Estimates for ideal, clean interfaces

| compound | method | remark | work of separation [J/m²] |
|---|---|---|---|
| cubic SrS(100)/orthorhombic Ba3P4(100) stack | ML-estimated r2SCAN+rVV10 | - | 0.4 |
| cubic V(110)/cubic AuZn(110) stack | ML-estimated r2SCAN+rVV10 | - | 3.68 |
| Cmcm Nb2B3(111) on Fm-3m Au(111) | ML-estimated r2SCAN+rVV10 | - | 2.68 |
| Fm-3m ZrN(100) on Pnma MoGe2(101) | ML-estimated r2SCAN+rVV10 | - | 2.38 |
| tetragonal CuAu(101)/trigonal Ta2N(11-2-1) stack | ML-estimated r2SCAN+rVV10 | - | 3.13 |
| F-43m AlSb(111)B on C2/m Ga4GeO8(20-1) | ML-estimated r2SCAN+rVV10 | - | 0.81 |
| trigonal ZrS2(0001)/tetragonal MgF2(110) stack | ML-estimated r2SCAN+rVV10 | - | 0.24 |
| cubic CoSi2(110)/rhombohedral ZnSnF6(01-12) stack | ML-estimated r2SCAN+rVV10 | this method failed a lab check: work of separation | 0.56 |
| tetragonal Ba2Nb5O9(001)/hexagonal InN(11-20) stack | ML-estimated r2SCAN+rVV10 | this method failed a lab check: work of separation | 2.02 |
| tetragonal Ga2Te5(121)/trigonal BaZnO2(01-12) stack | ML-estimated r2SCAN+rVV10 | - | 1.01 |
| cubic Ca3SnO(100)/rhombohedral KPrTe2(10-14) stack | ML-estimated r2SCAN+rVV10 | - | 0.9 |
| hexagonal Pm(0001)/hexagonal LaSeF(0001) stack | ML-estimated r2SCAN+rVV10 | this method failed a lab check: work of separation | 1.5 |
| tetragonal BaTe3(001)/orthorhombic Bi2GeO5(100) stack | ML-estimated r2SCAN+rVV10 | - | 0.6 |
| Rh(111)/YB-terminated YB2(11−21) stack | ML-estimated r2SCAN+rVV10 | this method has passed no lab check, and failed one on pairs that react | 4.77 |
| monoclinic Cu6Sn5(110)/tetragonal CuInS2(110) stack | ML-estimated r2SCAN+rVV10 | this method failed a lab check: work of separation | 1.02 |
| Pm-3m RuAl(100) on Fm-3m PbTe(100) | ML-estimated r2SCAN+rVV10 | this method failed a lab check: work of separation | 2.91 |
| hexagonal Ru(10-10)/hexagonal AlTi4N3(0001) stack | ML-estimated r2SCAN+rVV10 | - | 6.18 |
| hexagonal BaAg5(11-21)/cubic SrHg(111) stack | ML-estimated r2SCAN+rVV10 | - | 1.36 |
| cubic ErMg(100)/rhombohedral SbI3(0001) stack | ML-estimated r2SCAN+rVV10 | this method failed a lab check: work of separation | 2.26 |
| hexagonal ZrTe(11-20)/tetragonal IrO2(110) stack | ML-estimated r2SCAN+rVV10 | - | 3.71 |
| Na(110)/LiYF4(101) stack | ML-estimated r2SCAN+rVV10 | this method failed a lab check: a work of adhesion's change between two substrates | 0.43 |
| cubic YRh2(110)/trigonal Ag2F(01-11) stack | ML-estimated r2SCAN+rVV10 | - | 2.85 |
| Pm-3m ScPt3(110) on Pnma La2TiO5(001) | ML-estimated r2SCAN+rVV10 | this method failed a lab check: work of separation | 2.12 |
| hexagonal Nb3Se4(10-10)/cubic Ge(111) stack | ML-estimated r2SCAN+rVV10 | this method failed a lab check: work of separation | 1.36 |
| cubic FeNi3(110)/tetragonal MoO2(101) stack | ML-estimated r2SCAN+rVV10 | - | 2.62 |
| orthorhombic Nb2C(011)/orthorhombic Sr3Sn2O7(100) stack | ML-estimated r2SCAN+rVV10 | this method failed a lab check: work of separation | 1.52 |
| cubic Ti2C(111)/tetragonal K2UO4(001) stack | ML-estimated r2SCAN+rVV10 | this method failed a lab check: work of separation | 1.94 |
| Ga(010) on KBr(110) (rock salt structure) | ML-estimated r2SCAN+rVV10 | this method failed a lab check: a work of adhesion's change between two substrates | 0.4 |
| Cmcm NiB(110) on P4/nmm CaHCl(001) | ML-estimated r2SCAN+rVV10 | this method failed a lab check: work of separation | 0.61 |
| hexagonal YSi2(11-20)/4H SiC(11-20) stack | ML-estimated r2SCAN+rVV10 | this method failed a lab check: work of separation | 2.04 |
| cubic La(100)/hexagonal BeO(10-10) stack | ML-estimated r2SCAN+rVV10 | this method failed a lab check: work of separation | 1.01 |
| orthorhombic InPO4(011)/4H SiC(11-20) stack | ML-estimated r2SCAN+rVV10 | - | 1.43 |